ML estimates for materials that may not exist

Within ML-r²SCAN, K3PdGa3O8 [R-3m] is found to have a hole eff. mass of 2.53 m_e.